Estimates, from a fitted model

Table. ML-estimated band gap [electron-volts].
SrAl5H3O10 [P21/c] | 6.5
LiAsSe3Zn | 1.7
Al0.2Ga0.8Sb [F-43m] | 0.9
HoFe5ScV3O18 | 1.8
cubic Ru0.9Os0.1S2 [Pa-3, no. 205] | 1.4
orthorhombic As0.2CBrN0.8 [Pmmn, no. 59] | 4.7
Rb3TbF6 | 8.9
Tl3Nb0.97Ta0.03Se4 | 1.7
Rh2Se2.85S0.15 | 0.55
TaBaPO2 | 1.1
In3Rh2Se7I | 1.2
Ba2Ni0.8Cu0.2WO6 | 2.8
K2Y2Sb2S9 | 2.1
BiO5PbSc2 | 2.7
EuAgNbSe4 | 1.3
YNbN2O | 1.9